| Compound | Symmetry | Case | Method | Remark | Result |
|---|---|---|---|---|---|
| AcPaO4 (11-20) | R-3m | from the bulk band edges | ML-HSE | - | E_vac − E_VBM 6.1 eV |
| La4O5Te | I-4m2 | - | ML-r²SCAN | - | rigidity modulus 35 GPa |
| Cs2HfO3 | Cmcm | - | ML-r²SCAN | - | εs 13 |
| crystalline RuW on an amorphous HfO2 substrate | - | - | ML-r²SCAN | a learned potential made the glass; this method failed a lab check | Φm,eff 4.2 eV |
| NaRa4IrW2O12 | P4/mmm | - | ML-r2SCAN+U | - | electronic part of the relative permittivity (εel) 5.1 |
| SrCoTi4 | Pmma | - | ML-r²SCAN | - | predicted energy gap 0.0 eV |
| Sr2Pd5Sb3 | Ibam | - | ML-r²SCAN | - | formation enthalpy -0.8 eV per atom |
| RhPt6Zn | P4/mmm | - | ML-r²SCAN | - | rigidity modulus 81 GPa |
| Ca3SiSb (111) | Pnma | - | an ML model of the study of adsorption in HSE06 (starting from r2SCAN's structures) | - | O adsorption energy (HSE06) -2.0 eV |
| amorphous Ca2Ta2O7/GaN insulator-semiconductor interface | - | - | ML-r2SCAN with hybrid band edges | a learned potential made the glass; this method failed a lab check | conduction-edge offset (Ca2Ta2O7 minus GaN) 1.8 eV |
| zirconium dicarbonate (Zr(CO3)2) | I4/m | - | ML-r²SCAN | - | high-frequency dielectric constant ε∞ (r2SCAN) 3.1 |
| TlPt3AgB (20-21) | P6/mmm | - | ML-r²SCAN | - | surface energy 1.1 J/m^2 |
| CdGa4Sb4Se | Imm2 | - | ML-r²SCAN | - | rigidity modulus 30 GPa |
| Hf3Bi2Sb (110) | Cmcm | - | an ML model of the study of adsorption in HSE06+D4 (starting from r2SCAN's structures) | - | hydrogen adsorption energy E_ads at the HSE06-D4 level -1.2 eV |
| HgYBi | R3m | - | ML-rev-vdW-DF2 | - | formation enthalpy -0.5 eV per atom |
| Hf14Ti2AlGa7Co8 | F-43m | - | ML-r²SCAN | - | bare plasma frequency ωpl 1.4 eV |
| Ga9Se44Si47 glass | - | - | ML-r2SCAN+D3 | a learned potential made the glass | per-atom formation energy -0.3 eV per atom |
| amorphous As13Ge13Te64Se10 | - | - | ML-r2SCAN with HSE06's shift | a learned potential made the glass; this method failed a lab check | predicted Tauc-plot optical bandgap 0.7 eV |
| CsTmCdTe3 | Cmcm | - | ML-HSE | - | electronic part of the relative permittivity (εel) 6.0 |
| LiBiSe2 | R-3m | - | ML-r²SCAN | - | effective mass of a hole (m*h) 0.6 mₑ |
| Ca7MgZn8Cu12Pd8 | I4/mcm | - | ML-r²SCAN | - | bulk resistivity at room temperature 13 μΩ·cm |
| ZrIr2 on In2AsP(110) | - | - | ML-r2SCAN with HSE06 band edges | this method failed a lab check | n-type Schottky barrier height -0.1 eV |
| zirconium (Zr) | P6_3/mmc | dilute Sb dopant | ML-r²SCAN | - | solution enthalpy referenced to the pure solute element -1.5 eV |
| Zr2W3Al (10-11) | P6_3/mmc | - | ML-r²SCAN | - | surface energy 2.6 J/m^2 |